Surrogate-model predictions

ML-estimated r2SCAN predicts that migration of interstitial W in SiC (P63mc) (4H, charge +3) has an energy barrier for diffusion (excluding formation) of 2.38 eV.